Machine-learning estimates, not calculations

P-3m1 PtSe2(0001) on P63/mmc Ti2GaC(0001); estimated r²SCAN+rVV10; work of separation 2.84 J/m²